Estimated by a model fitted to DFT

crystal, method, remark, work of separation [J/m²]
HfSi2 (111) with a CuAu (101) overlayer, ML-predicted r2SCAN+rVV10, "this method has passed no lab check, and failed one on pairs that react", 2.51
P-4m2 AlInP2(112) [zincblende (110)] on R-3m NaLuS2(10-14), ML-predicted r2SCAN+rVV10, -, 0.71
film of β-Ta2N (10-10) on TiSi2 (001) [Fddd], ML-predicted r2SCAN+rVV10, -, 3.73
film of rhombohedral Ni3C (10-14) on hexagonal Ti (10-10), ML-predicted r2SCAN+rVV10, -, 5.76
film of hexagonal Cr2AlC (0001) on trigonal InSiTe3 (0001), ML-predicted r2SCAN+rVV10, this method failed a lab check: work of separation, 2.28
film of α-SrTa2O6 (100) on monoclinic Cu2GeSe3 (010), ML-predicted r2SCAN+rVV10, -, 0.9
rutile-structured SiO2 (100) with a Ru (0001) overlayer, ML-predicted r2SCAN+rVV10, this method failed a lab check: a work of adhesion's change between two substrates, 0.48
film of hexagonal ScB2 (11-20) on TiO2 (101) [I4_1/amd], ML-predicted r2SCAN+rVV10, this method failed a lab check: work of separation, 2.44
Pm-3m HoHg(110) on Fm-3m HgPo(100), ML-predicted r2SCAN+rVV10, -, 1.8
Ca-terminated CaSnO3 (010) with a Pb (111) overlayer, ML-predicted r2SCAN+rVV10, this method failed a lab check: a work of adhesion's change between two substrates, 0.53
film of cubic YP (100) on fcc Th (111), ML-predicted r2SCAN+rVV10, -, 1.6
Fm-3m BaF2(110) on P-4m2 CdZnTe2(112) [zincblende (110)], ML-predicted r2SCAN+rVV10, -, 0.57
film of rhombohedral Ba3As2O8 (01-12) on tetragonal AlGaAs2 (100) [zincblende (110)], ML-predicted r2SCAN+rVV10, -, 1.32
P-3m1 HfTe2(0001) on P63/mcm Sc5Si3(0001), ML-predicted r2SCAN+rVV10, -, 1.46
film of α-MoGe2 (100) on CsCl-type YbPd (111), ML-predicted r2SCAN+rVV10, -, 2.67
film of D03 LaMg3 (111) on monoclinic Sc2Si2O7 (110), ML-predicted r2SCAN+rVV10, this method failed a lab check: work of separation, 1.07
Pnma SrNbO3(010) on I41/amd ScVO4(101), ML-predicted r2SCAN+rVV10, this method failed a lab check: work of separation, 1.96
I4/mcm Fe2B(001) on Fd-3m ZnAl2S4(100), ML-predicted r2SCAN+rVV10, this method failed a lab check: work of separation, 2.21
film of rhombohedral Ni3S2 (10-11) on cubic GaSb (100), ML-predicted r2SCAN+rVV10, this method failed a lab check: work of separation, 0.98
film of cubic Rb2PtCl6 (111) on trigonal PtS2 (0001), ML-predicted r2SCAN+rVV10, -, 0.28
Fm-3m Rb2S(111) on P63/mmc WS2(0001), ML-predicted r2SCAN+rVV10, -, 0.27
film of cubic ZrRu (111) on trigonal Nd2O2Se (01-11), ML-predicted r2SCAN+rVV10, this method failed a lab check: work of separation, 1.87
film of bcc V (100) on rock-salt CdO (100), ML-predicted r2SCAN+rVV10, this method failed a lab check: work of separation, 2.79
film of A15 Cr3Si (111) on orthorhombic RuAs2 (001), ML-predicted r2SCAN+rVV10, this method failed a lab check: work of separation, 3.78